Estimates, from a fitted model

# ML-estimated refractive index; ML-estimated thermal conductivity k [W/(m K)]; ML-estimated volume per atom V₀ [Å³/atom]; ML-estimated enthalpy of formation [eV/atom]
BiIrO5Sb = 2.55, 3.29, 13.16, -1.2
Cs2S4Se = 2.04, 0.58, 32.5, -0.76
rhombohedral NaS3Sb (R-3, No. 148) = 2.40, 1.30, 24.7, -0.59
KSCN0.6O0.4 = 1.70, 1.07, 20.9, -0.72
B2Br2Er2O5 = 1.78, 2.71, 16.28, -3.0
NaCr(IO3)4 = 1.98, 1.20, 14.70, -0.77
Mg0.2Zn0.8SiN2 = 2.13, 10.4, 10.56, -1.1
RbBrCl2 = 1.69, 0.56, 32.2, -1.2